Estimated by a model fitted to DFT

[ML-estimated r2SCAN meta-GGA] Cu2O [Pn-3m], Ta migration by the interstitial mechanism, cuprite, charge 0: migration barrier = 0.95 eV
[ML-HSE06 hybrid DFT] α-Al2O3 [R-3c], Nb on Al's site next to Zn on Al's site: binding energy (positive if they attract) (Fermi level at mid-gap) = 0.83 eV
[ML-HSE06 hybrid DFT] monoclinic ZrO₂, V_O-Cd_Zr complex (remark: shallow levels aren't counted): transition level above valence band (0/-2) = 4.12 eV
[ML-estimated HSE06 hybrid DFT] BN [F4̄3m, #216], Y_B-C_N complex (remark: shallow levels aren't counted): transition level below conduction band (+2/+1) = 5.56 eV
[surrogate r2SCAN meta-GGA] ordered crystalline InGaZnO₄, Ti interstitial migration, charge state +1: migration barrier = 1.07 eV
[surrogate r2SCAN meta-GGA] CdTe [F-43m], Ti migration by the vacancy mechanism, zinc-blende, on Cd's site, paired with a vacancy of Cd, charge -1: migration barrier = 1.37 eV
[ML-predicted HSE06 hybrid DFT] β-Ga₂O₃, diffusion of Ga-site Re via Ga vacancies, charge state +1: migration barrier = 3.12 eV
[estimated HSE06 hybrid DFT] diamond cubic Si [Fd-3m], interstitial F next to interstitial Fe: binding energy (positive if they attract) (F_i(+1) + Fe_i(+1) → F_i–Fe_i(+2)) = -0.18 eV